Note that the room-temperature ML-estimated optical dielectric constant of CuCd7O12 is 5.1.